Approximate values from a learned model for known or invented materials (not simulated directly).

ML-DFT-HSE06 predicts that a B vacancy defect (VB) in Sr$_{6}$NiHf(BO$_{3}$)$_{6}$ [R$\bar{3}$] (remark: further charges may be stable) has a (0/+1) charge transition level above the VBM of 1.59 eV.

ML-DFT-r2SCAN predicts that SrZrGeO$_{5}$ [C2/c] has a static dielectric constant of 20.7.